Learned estimates of DFT results for materials that may not exist (not first-principles results)

| formula | functional | remark | Young's modulus E [GPa] |
|---|---|---|---|
| a-(La<sub>2</sub>O<sub>3</sub>)<sub>0.426</sub>(BaO)<sub>0.45</sub>(Al<sub>2</sub>O<sub>3</sub>)<sub>0.124</sub> | ML-r2SCAN+rVV10 | a learned potential made the glass | 62 |
| a-(Ga<sub>2</sub>O<sub>3</sub>)<sub>0.228</sub>(In<sub>2</sub>O<sub>3</sub>)<sub>0.22</sub>(WO<sub>3</sub>)<sub>0.425</sub>(Al<sub>2</sub>O<sub>3</sub>)<sub>0.126</sub> | ML-r2SCAN+rVV10 | a learned potential made the glass | 77 |
| a-C<sub>47</sub>H<sub>25</sub>N<sub>17</sub>Si<sub>11</sub> (mass density 1.940 g cm⁻³) | ML-r2SCAN+rVV10 | a learned potential made the glass | 107 |
| amorphous Ta<sub>47</sub>Y<sub>30</sub>Mo<sub>23</sub> alloy (at.%) | ML-r²SCAN | a learned potential made the glass; the modulus is about 15% above a fully relaxed glass's | 77 |
| a-Si<sub>0.78</sub>La<sub>0.12</sub>Al<sub>0.1</sub>O<sub>0.598</sub>N<sub>0.861</sub> | ML-r2SCAN+rVV10 | a learned potential made the glass | 157 |
| amorphous Si61Co20Mo19 oxide | ML-r2SCAN+rVV10 | a learned potential made the glass | 55 |
| a-(SnO<sub>2</sub>)<sub>0.684</sub>(Ga<sub>2</sub>O<sub>3</sub>)<sub>0.164</sub>(Al<sub>2</sub>O<sub>3</sub>)<sub>0.151</sub> | ML-r2SCAN+rVV10 | a learned potential made the glass | 138 |
| amorphous Al69Mg31 oxide | ML-r2SCAN+rVV10 | a learned potential made the glass | 141 |
| amorphous Ga<sub>92</sub>K<sub>2</sub>As<sub>6</sub> alloy (at.%) | ML-r2SCAN+rVV10 | a learned potential made the glass | 65 |
| amorphous Ni68W22N10 | ML-r²SCAN | a learned potential made the glass; the modulus is about 15% above a fully relaxed glass's | 151 |
| a-Ge<sub>36</sub>As<sub>15</sub>Se<sub>49</sub> (at.%) | ML-r2SCAN+rVV10 | a learned potential made the glass | 25 |
| amorphous Ge25Se57Te18 | ML-r2SCAN+rVV10 | a learned potential made the glass | 15 |
| amorphous Ge14Si16S3Te67 | ML-r2SCAN+rVV10 | a learned potential made the glass | 18 |
| amorphous Hf<sub>84</sub>Co<sub>16</sub> alloy (at.%) | ML-r²SCAN | a learned potential made the glass; the modulus is about 15% above a fully relaxed glass's | 89 |
| a-Hf<sub>0.85</sub>Al<sub>0.15</sub>O<sub>1.73</sub>N<sub>0.13</sub> | ML-r2SCAN+rVV10 | a learned potential made the glass | 156 |
| amorphous Si47B29Co19Zr5 oxynitride with 58% N | ML-r2SCAN+rVV10 | a learned potential made the glass | 134 |
| amorphous Si75Zr14Al11 oxynitride with 17% N | ML-r2SCAN+rVV10 | a learned potential made the glass | 97 |
| a-Fe<sub>4</sub>B<sub>86</sub>C<sub>4</sub>H<sub>6</sub> (at.%, mass density 2.281 g cm⁻³) | ML-r2SCAN+rVV10 | a learned potential made the glass | 309 |
| a-(SrO)<sub>0.54</sub>(TeO<sub>2</sub>)<sub>0.46</sub> | ML-r2SCAN+rVV10 | a learned potential made the glass | 40 |
| a-Sb<sub>62</sub>Te<sub>12</sub>Se<sub>26</sub> (at.%) | ML-r2SCAN+rVV10 | a learned potential made the glass | 25 |
| a-In<sub>17</sub>Ge<sub>32</sub>As<sub>22</sub>S<sub>29</sub> (at.%) | ML-r2SCAN+rVV10 | a learned potential made the glass | 45 |
| a-Ti<sub>44</sub>Ga<sub>22</sub>S<sub>34</sub> (at.%) | ML-r2SCAN+rVV10 | a learned potential made the glass | 109 |
| amorphous Si54La46 oxide | ML-r2SCAN+rVV10 | a learned potential made the glass | 75 |
| amorphous As28Ge19Sb6Se47 | ML-r2SCAN+rVV10 | a learned potential made the glass | 21 |